Bi6IO12 [R-3] by ML-r2SCAN meta-GGA → N(EF) 0.150 per eV per atom
TlAsS2 [Cc] by ML-r²SCAN shifted to the HSE06 gap → Δn at 589 nm 0.39
Li2AlBS4 [I-4], (110) surface by ML-r²SCAN+rVV10 → estimated electronic band gap of the surface 3.11 eV
YAg2La8 [C2/m] by ML-r2SCAN meta-GGA → cohesive energy Ec including the spin-orbit interaction 3.80 eV/atom
Al3Pt2 [Fdd2] by ML-r2SCAN meta-GGA → R at λ = 450 nm 48.6 %
Mn3Pd25In4 [Fm-3m] by ML-r2SCAN meta-GGA → abs(P(EF)) 3.9 %
Ca3Te2Se [P-3m1] by ML-r²SCAN+rVV10 → F_vib(50 K) 24.3 meV per atom
Na2CeMnTe4 [P2/m] by ML-r²SCAN shifted to the HSE06 gap → direct optical absorption coefficient α at λ = 589 nm 19.4 per μm